| Formula | Space group | Method | Remark | Result |
|---|---|---|---|---|
| FrBa6Sr7As2Ru2 | P1 | ML-r²SCAN | - | modulus of rigidity (G) 7.5 GPa |
| SnSi | F-43m | ML-r2SCAN, without spin-orbit coupling, over all directions | - | electron effective mass m* 0.220 m_0 |
| BaMn$_{14}$Hg$_{4}$F$_{38}$ | P1 | ML-r²SCAN | - | formation energy -2.72 eV atom⁻¹ |
| RaSb(11-20) surface | P-62m | ML-r²SCAN | - | surface energy σ 0.44 J m-2 |
| amorphous Si27Ga10S37Te26 | - | ML-r2SCAN+D3 | a learned potential made the glass | predicted electronic gap not counting tail states 1.84 eV |
| amorphous germanium-arsenic-selenium (24 at.% Ge, 63 at.% As and 13 at.% Se) | - | ML-r2SCAN+D3 | a learned potential made the glass | predicted electronic gap not counting tail states 1.30 eV |
| Nb$_{3}$Mn/a-Al$_{2}$O$_{3}$ interface | - | ML-r²SCAN | a learned potential made the glass | rigid work of separation 2.68 J m-2 |
| P-6m2 MoC(10-10) on P6/mmm TiB2(10-11) | - | ML-r2SCAN+rVV10 | this method failed a lab check | separation work 4.51 J m-2 |
| amorphous Y66Zr12Nb12Ti10 oxide | - | ML-r2SCAN+rVV10 | a learned potential made the glass | energy of formation -3.68 eV atom⁻¹ |
| SrHf$_{x}$Sn$_{1-x}$O$_{3}$ (x = 0.5)/SrSnO$_{3}$ on a (001) Ba$_{0.5}$Pb$_{0.5}$Hf$_{0.25}$Sn$_{0.75}$O$_{3}$ substrate | - | an ML model of a dielectric-dependent hybrid with spin–orbit coupling | this method failed a lab check | ΔE$_{v}$ (SrHf$_{0.5}$Sn$_{0.5}$O$_{3}$ relative to SrSnO$_{3}$) -0.02 eV |
| amorphous Hf$_{26.8}$Sc$_{13.8}$O$_{29.7}$N$_{29.7}$ | - | ML-r2SCAN+rVV10 | a learned potential made the glass | mass density ρ$_{m}$ 8.13 g/cm³ |
| LaGaOTe$_{2}$ | Pca2$_{1}$ | ML-HSE | - | electronic dielectric constant 7.67 |
| K$_{2}$CaCu$_{6}$S$_{2}$(AsS$_{4}$)$_{4}$ | C2 | ML-r²SCAN | - | electron effective mass m* 1.88 m_0 |
| film of Pnma SrHfO$_{3}$ (001) on P3$_{2}$21 SiO$_{2}$ (10-11), coincidence cell 2 | - | ML-r2SCAN+rVV10 with HSE06 band edges | - | ΔE$_{v}$ (SrHfO$_{3}$ relative to SiO$_{2}$) 1.46 eV |
| Sc(OH)Cl2·5H2O | P-1 | ML-r2SCAN+rVV10 | - | electron effective mass m* 12.3 m_0 |
| La$_{3}$Al$_{2}$BTe$_{11}$(001) surface | Pmn2$_{1}$ | ML-r2SCAN+rVV10 | - | E$_{vac}$ − E$_{VBM}$ 5.22 eV |
| film of I4$_{1}$/a CaWO$_{4}$ (001) on Fm-3m BaSe (100) | - | ML-r2SCAN+rVV10 with HSE06 band edges | - | ΔE$_{v}$ (CaWO$_{4}$ relative to BaSe) -3.26 eV |
| V3AgN | P42/mmc, No. 131 | ML-r²SCAN | - | unscreened plasma frequency 2.19 eV |
| Bi$_{2}$FeInO$_{6}$ | R3 | ML-HSE | - | electronic dielectric constant 5.62 |
| Li$_{7}$BiSe$_{2}$ | P6$_{3}$cm | ML-r²SCAN | - | electron effective mass m* 0.32 m_0 |
| CdS$_{1-x}$Se$_{x}$ (x = 0.625)/Hg$_{x}$Mg$_{1-x}$Se (x = 0.375) on a (110) InAs substrate | - | ML-HSE06 with spin–orbit coupling | this method failed a lab check | ΔE$_{c}$ (Hg$_{0.375}$Mg$_{0.625}$Se relative to CdS$_{0.375}$Se$_{0.625}$) 0.11 eV |
| Al$_{x}$Ga$_{1-x}$N (x = 0.1875)/In$_{0.0625}$Al$_{0.3125}$Ga$_{0.625}$N on a (0001) AlN substrate | - | ML-HSE06 with spin–orbit coupling | this method failed a lab check | ΔE$_{v}$ (Al$_{0.1875}$Ga$_{0.8125}$N relative to In$_{0.0625}$Al$_{0.3125}$Ga$_{0.625}$N) -0.04 eV |
| In$_{2}$Cr$_{4}$O$_{15}$(011) surface | P2$_{1}$/c | ML-r²SCAN | - | surface energy σ 0.38 J m-2 |
| SrRu on amorphous Al2O3 with 2 O/nm² between them | - | ML-r²SCAN | a learned potential made the glass | rigid work of separation 2.23 J m-2 |